formula	space group	theory	shear modulus G [GPa]
Sc2SnGe2AsRu2	#1	ML-DFT (r2SCAN)	57